Machine-learning estimates, not calculations

1. P6/mmm ThIr5(10-10) on I-42d ZnGeP2(100): ML-r2SCAN+rVV10 (remark: this method failed a lab check: work of separation) work of separation 3.19 J/m²
2. P21/m ZrS3(001) on P21/c As2Se3(010): ML-r2SCAN+rVV10 work of separation 0.26 J/m²
3. I4/mmm WSi2(110)/R-3m NaYS2(10-14) interface: ML-r2SCAN+rVV10 (remark: this method failed a lab check: work of separation) work of separation 1.15 J/m²
4. I4/m Ti5Te4(100)/P-3m1 Li2CeP2(0001) interface: ML-r2SCAN+rVV10 (remark: this method failed a lab check: work of separation) work of separation 0.27 J/m²
5. Pm-3m TbMg(111)/Pm-3m NdCd(100) interface: ML-r2SCAN+rVV10 work of separation 1.9 J/m²
6. Pm-3m TbZn(110)/Pnma MoGe2(001) interface: ML-r2SCAN+rVV10 work of separation 3.07 J/m²
7. Cmcm TaB(111)/Cmcm BaPd(010) interface: ML-r2SCAN+rVV10 work of separation 1.51 J/m²
8. Pm-3m FeNi3(100)/F-43m BeTe(100) interface: ML-r2SCAN+rVV10 (remark: this method failed a lab check: work of separation) work of separation 2.11 J/m²
9. I41md TaP(001)/Pnma PdSi(101) interface: ML-r2SCAN+rVV10 work of separation 4.02 J/m²
10. I-4 Cu2ZnSnS4(001)/Pm-3m PbTiO3(100) interface: ML-r2SCAN+rVV10 work of separation 1.19 J/m²
11. P-4m2 AlInAs2(001) [zincblende (100)]/P4/nmm Bi2OS2(001) interface: ML-r2SCAN+rVV10 work of separation 0.63 J/m²
12. P63/mmc Lu(10-11)/Pm-3m RuAl(111) interface: ML-r2SCAN+rVV10 work of separation 4.74 J/m²
13. P-6m2 TaN(10-10)/C2/m Al2O3(100) interface: ML-r2SCAN+rVV10 (remark: this method failed a lab check: work of separation) work of separation 2.02 J/m²
14. Fm-3m CaF2(110)/R-3c NdAlO3(10-11) interface: ML-r2SCAN+rVV10 work of separation 1.14 J/m²
15. P-6m2 NbN(10-11)/I4/mmm Bi2O2Te(101) interface: ML-r2SCAN+rVV10 (remark: this method failed a lab check: work of separation) work of separation 2.57 J/m²
16. Im-3m Mo(110) on P63/mcm Hf5Ge3(10-10): ML-r2SCAN+rVV10 work of separation 4.95 J/m²
17. P6/mmm TaB2(0001)/Fm-3m HfN(100) interface: ML-r2SCAN+rVV10 work of separation 3.32 J/m²
18. Pm-3m ThTe(110) on Pm-3m YbIn(111): ML-r2SCAN+rVV10 work of separation 1.53 J/m²
19. I-42d MgSiAs2(100)/Pmc21 AlGaN2(010) [wurtzite (10-10)] interface: ML-r2SCAN+rVV10 work of separation 1.58 J/m²
20. Pnma Ni3B(001) on Im-3m W(100): ML-r2SCAN+rVV10 work of separation 5.87 J/m²
21. Pm-3m NbIr3(111)/R-3m Ba3As2O8(0001) interface: ML-r2SCAN+rVV10 (remark: this method failed a lab check: work of separation) work of separation 0.96 J/m²
22. R-3m PtTe(0001) on Pmmn Cu3Ge(100): ML-r2SCAN+rVV10 work of separation 1.08 J/m²
23. Fm-3m Ir2P(110)/Pnma Co2Si(100) interface: ML-r2SCAN+rVV10 work of separation 4.08 J/m²
24. P212121 GeF2(101)/Pnnm OsSb2(110) interface: ML-r2SCAN+rVV10 work of separation 0.34 J/m²